Within ML-r2SCAN+rVV10 with HSE06 band edges, Pm-3m Ni3Ge(111) on R-3m CaGa2As2(10-14) (remark: this method failed a lab check) is found to have an electron injection barrier of 0.73 eV. Within ML-r2SCAN+rVV10 with HSE06 band edges, a film of CoAl(110) (Pm-3m) on WO3(001) (P4/nmm) (remark: this method failed a lab check) is found to have an electron injection barrier of -0.78 eV.